These calculated values have been blurred a little, so none is exact

Within approximate HSE06, an O vacancy in monoclinic ZrO2 is found to have an energy of the 0/-1 transition above the valence band top of 5.59 eV.
The Ti_Hf substitutional defect and Ca at a site normally held by Hf side by side in monoclinic HfO2 was studied in approximate HSE06 (remark: the host may rearrange around Ca_Hf–Ti_Hf(+2); the host may rearrange around Ca_Hf(0)), where its binding energy for E_F pinned at the host's own trapped hole's level equals 0.66 eV.